RbScTe<sub>2</sub> (space group P-3m1, No. 164); ML-HSE06 hybrid DFT; estimated band gap: 1.47 eV
a-Ga<sub>0.12</sub>Se<sub>0.88</sub>; ML-r²SCAN with HSE06's shift (remark: a learned potential made the glass; this method failed a lab check); estimated Tauc gap: 1.34 eV
a-Si<sub>0.11</sub>P<sub>0.34</sub>N<sub>0.55</sub>; ML-r2SCAN meta-GGA (remark: a learned potential made the glass; the modulus is about 15% above a fully relaxed glass's); Young's modulus: 159 GPa
AsO<sub>5</sub>P (space group P4<sub>1</sub>2<sub>1</sub>2, No. 92); ML-r2SCAN meta-GGA (remark: without LO-TO splitting); highest zone-center phonon: 1161 cm⁻¹
a-Sb<sub>0.19</sub>Te<sub>0.22</sub>Se<sub>0.59</sub>; ML-r²SCAN+rVV10 (remark: a learned potential made the glass); Young's modulus: 18.2 GPa
C14H14Tl2 (space group P21/c); ML-r²SCAN+rVV10; electron effective mass: 1.37 electron masses
β-Al<sub>0.5</sub>In<sub>0.25</sub>Ga<sub>1.25</sub>O<sub>3</sub>/β-(Al<sub>0.625</sub>Ga<sub>0.375</sub>)<sub>2</sub>O<sub>3</sub> on a (010) β-AlIn<sub>0.5</sub>Ga<sub>0.5</sub>O<sub>3</sub> substrate; an ML model of a dielectric-dependent hybrid+SOC (remark: this method failed a lab check); hole barrier from the first layer into the second: 0.17 eV
SiO<sub>2</sub> with an Y<sub>3</sub>Cd metal gate; ML-r2SCAN meta-GGA (remark: a learned potential made the glass; this method failed a lab check); effective work function: 3.28 eV
ML PtSe<sub>2</sub> supported on IrO<sub>2</sub>(110); ML-r²SCAN+rVV10; unrelaxed work of separation: 0.77 J/m²
IrO<sub>2</sub>(101) deposited on GeS(001); ML-r²SCAN+rVV10 (remark: this method failed a lab check); work of separation: 1.30 J/m²
Mo<sub>3</sub>V (space group P6<sub>3</sub>/mmc, No. 194); ML-r2SCAN meta-GGA; plasma frequency: 6.70 eV
Y3Zr9Al2Fe6Si (space group P21/m); ML-r2SCAN meta-GGA; estimated band gap: 0.00 eV
ordered ScMg<sub>1.5</sub>Zn<sub>1.5</sub> (space group Pm, No. 6), neutral scandium vacancy, Sc-rich; ML-r2SCAN meta-GGA; formation energy: 1.76 eV
Bi(0001) on SrMoO4(112) (scheelite structure); ML-r²SCAN+rVV10 (remark: this method failed a lab check); work of separation: 0.33 J/m²
LiAgSc2Se4 (space group P2/m); ML-r2SCAN meta-GGA; hole mass: 0.47 m_e
KNbO3/PbHfO3 on SrTiO3(001); an ML model of a dielectric-dependent hybrid+SOC (remark: this method failed a lab check); hole barrier from the first layer into the second: -0.87 eV
La<sub>3</sub>Se<sub>4</sub>/SiGe(110); ML-r2SCAN meta-GGA; interface energy: 0.93 J/m²
NiSi<sub>2</sub>Tc (space group Pnma, No. 62), neutral silicon vacancy, Si-rich; ML-r2SCAN meta-GGA; formation energy: 2.33 eV
β-Al<sub>0.25</sub>In<sub>0.25</sub>Ga<sub>1.5</sub>O<sub>3</sub>/β-AlGaO<sub>3</sub> on a (001) β-Al<sub>0.25</sub>In<sub>0.25</sub>Ga<sub>1.5</sub>O<sub>3</sub> substrate; an ML model of a dielectric-dependent hybrid+SOC (remark: this method failed a lab check); electron barrier from the first layer into the second: 0.83 eV
amorphous Hf61La39 oxynitride with 36% N; ML-r²SCAN+rVV10 (remark: a learned potential made the glass); formation energy: -2.98 eV/atom
Ba<sub>3</sub>CdO<sub>6</sub>Pt (space group R-3c, No. 167); ML-r2SCAN meta-GGA (remark: without LO-TO splitting); highest zone-center phonon: 574 cm⁻¹
Sc in Co at 750 K; ML-r2SCAN meta-GGA; free energy of segregation to grain boundaries: -0.78 eV
Ca2InAl (space group Amm2); ML-r2SCAN meta-GGA; plasma frequency: 4.05 eV
a-Ta<sub>0.36</sub>Ge<sub>0.21</sub>Se<sub>0.24</sub>S<sub>0.19</sub>; ML-r²SCAN+rVV10 (remark: a learned potential made the glass); formation energy: -0.58 eV/atom